Estimates, from a fitted model

Table. ML-estimated lattice thermal conductivity [W/(m K)].
YAg2P2, 2.12
AuBaSn, 1.37
CeRhIn₄.₉₇Sn₀.₀₃, 2.72
CaSb₂Sr₂, 1.43
AuPt₂Sn, 1.49
Sr0.0552Ca0.8648Fe4Sb12.04, 1.59
DyVAs, 9.5
Bi₂HfMgRh₂, 1.97
KAlTe2, 1.21
Sn₀.₈Ge₀.₂Se, 0.71
As₂SnSr₄, 1.04
OPrSr₃, 1.98
GaLuSn, 3.50
GeSb₃Zr₅, 4.24
Ge₂Mn, 3.42
GeSeTe, 1.49
Te0.74Se0.26, 1.27
Al₂Ca₅Sn₆ (Pbam, #55), 1.78
Mn₂P₂SnTi, 5.9
Ce3CoBi3Se5, 1.03
Ba₂CaSb₂, 0.98
Cd₂MgSb₂, 0.74
Mn₂Sb₀.₉Bi₀.₁, 2.21
BiCoHf, 8.7